Source of all values: a machine-learned model estimating the named method's output, not calculations or measurements. Some random noise has been added.

The ML-estimated r²SCAN+rVV10 number for the relaxed work of adhesion of the Cr (110)/ZrO2 (111) (baddeleyite structure) boundary decorated with 6.1 atoms/nm² of H (remark: this method failed a lab check: a work of adhesion's change between two substrates) is 1.4 J/m^2.
The predicted relaxed adhesion energy (work per area to split the interface, minimized over which surface keeps the impurity) for a layer of Re (0001) on a substrate of MgO (110) (rock salt type) with C at a coverage of 0.23 ML sandwiched between them (remark: not checked against measurements), using ML-estimated r²SCAN, is 1.4 J/m^2.
Note on the Ag (001)-on-ZrO2 (-111) (baddeleyite structure) interface carrying Si at a coverage of 2/3 ML (remark: not checked against measurements): relaxed film-substrate work of separation with ML-estimated r²SCAN is 0.7 J/m^2.
Modelling Pt (111) on HfO2 (001) (baddeleyite structure) with F at an areal density of 2.8 nm^-2 trapped beneath the film (remark: not checked against measurements) with ML-estimated r²SCAN, one finds that the relaxed separation energy per unit area is 1.10 J/m^2.
ML-estimated r²SCAN+rVV10 puts the relaxed work of separation for the interface between Ni (001) and TiO2 (110) (rutile structure) containing 1.2e15 H atoms per square centimetre (remark: this method failed a lab check: a work of adhesion's change between two substrates) at 0.9 J/m^2.
What does ML-estimated r²SCAN+rVV10 give for the relaxed interfacial work of separation of the Au (111)/Mo-ended MoB2 (0001) (rhombohedral MoB2 type) interface with 10.9 atoms of B per square nanometre (remark: this method has passed no lab check, and failed one on pairs that react)? 2.9 J/m^2.
For the Ru (0001)/B-ended HfB2 (0001) (aluminium diboride type) junction incorporating an amount of Cr equivalent to 1/3 ML (remark: this method has passed no lab check, and failed one on pairs that react), the relaxed separation work at the ML-estimated r²SCAN+rVV10 level of theory is about 4.2 J/m^2.
The ML-estimated r²SCAN relaxed work of separation (cost per unit area of detaching the film, with the impurity on the more favourable face) for Mo2C (101) (ζ-Fe2N type) coated with Pb (001), with 9.4 Cl atoms per square nanometre at the boundary (remark: not checked against measurements) is 0.1 J/m^2.
